# Output of a DFT surrogate for known or invented materials (not calculations)

Compound & Theory & Remark & Result \\
\hline
a-Si₁₅.₁Sc₁₃Mg₁₁.₈Ta₂.₁O₄₀.₆N₁₇.₄ & ML-HSE06 & a learned potential made the glass & estimated gap with tail states 4.10 eV \\
amorphous Si63Ti28Al9 oxide & ML-HSE06 & a learned potential made the glass & estimated gap with tail states 4.62 eV \\
a-GeSiTeS (atomic ratio Ge:Si:Te:S = 14:29:16:41) & ML-r2SCAN+D3 & a learned potential made the glass & estimated gap without tail states 1.90 eV \\
amorphous As61Ta39 oxynitride with 40% N & ML-HSE06 & a learned potential made the glass & estimated gap with tail states 2.98 eV \\
a-Al₂₁.₈La₇.₆Ti₄.₆Si₄.₂O₆₁.₈ & ML-r2SCAN & a learned potential made the glass & estimated gap with tail states 3.47 eV \\
a-Si₁₈.₄La₈Ta₇O₆₆.₅ & ML-HSE06 & a learned potential made the glass & estimated gap with tail states 5.38 eV \\
a-ScAsTe (atomic ratio Sc:As:Te = 10:22:68) & ML-HSE06 & a learned potential made the glass & estimated gap without tail states 1.38 eV \\
a-Al₂₅.₁Sc₇.₁Y₃.₅Si₃.₅O₆₀.₇ & ML-r2SCAN & a learned potential made the glass & estimated gap with tail states 4.29 eV \\
a-AlTe (atomic ratio Al:Te = 8:92) & ML-HSE06 & a learned potential made the glass & estimated gap without tail states 1.17 eV \\
amorphous Sb26Te58Se16 & ML-HSE06 & a learned potential made the glass & estimated gap without tail states 1.19 eV \\
amorphous Sb48Ge8Se44 & ML-r2SCAN+D3 & a learned potential made the glass & estimated gap without tail states 1.18 eV \\
a-Si₁₉.₆Mg₁₆.₇Y₅.₄O₄₆.₆N₁₁.₇ & ML-HSE06 & a learned potential made the glass & estimated gap with tail states 4.44 eV \\
a-GeAsTeSe (atomic ratio Ge:As:Te:Se = 30:43:7:20) & ML-HSE06 & a learned potential made the glass & estimated gap without tail states 1.58 eV \\
a-GaAsSe (atomic ratio Ga:As:Se = 14:60:26) & ML-HSE06 & a learned potential made the glass & estimated gap without tail states 1.79 eV \\
amorphous Ge18Si7As6Te60Se9 & ML-r2SCAN+D3 & a learned potential made the glass & estimated gap without tail states 1.06 eV \\
a-GeAsSe (atomic ratio Ge:As:Se = 24:37:39) & ML-r2SCAN+D3 & a learned potential made the glass & estimated gap without tail states 1.43 eV \\
amorphous Sb12S75Ge13 & ML-HSE06 & a learned potential made the glass & estimated gap without tail states 2.56 eV \\
amorphous Se39Si12S49 & ML-HSE06 & a learned potential made the glass & estimated gap without tail states 2.77 eV \\
amorphous Si72Al16Ta12 oxide & ML-HSE06 & a learned potential made the glass & estimated gap with tail states 5.17 eV \\
a-Si₂₀.₁Sr₁₃.₄Ta₃.₇O₆₂.₈ & ML-HSE06 & a learned potential made the glass & estimated gap with tail states 5.33 eV \\
a-GaGeTe (atomic ratio Ga:Ge:Te = 9:6:85) & ML-r2SCAN+D3 & a learned potential made the glass & estimated gap without tail states 0.88 eV \\
a-Si₂₃.₃Al₇.₈La₄.₂O₆₄.₇ & ML-r2SCAN & a learned potential made the glass & estimated gap with tail states 4.37 eV \\
amorphous Ta49Si46Sc5 oxide & ML-HSE06 & a learned potential made the glass & estimated gap with tail states 5.00 eV \\
a-GaGeTeSe (atomic ratio Ga:Ge:Te:Se = 9:31:25:35) & ML-r2SCAN+D3 & a learned potential made the glass & estimated gap without tail states 1.27 eV \\